ML-r2SCAN gives a neutral Cu vacancy in K2Dy4Cu4O9 [C2/m] (Cu-rich) a formation energy of 1.37 eV. ML-r²SCAN+U predicts that a neutral F monovacancy (V_F) in Ni8CaK7Cs16F48 [P4_2mc, no. 105] (fluorine chemical potential at its upper limit) has a formation energy of 1.51 eV. ML-r²SCAN+rVV10 predicts that a neutral Se monovacancy (V_Se) in ordered MnTe0.875Se0.125 [F-43m, no. 216] (selenium chemical potential at its upper limit) has a formation energy of 4.17 eV. ML-r2SCAN gives a neutral Al monovacancy (V_Al) in Al4Cu2Fe [R-3m, no. 166] (aluminum chemical potential at its upper limit) a formation energy of 1.66 eV.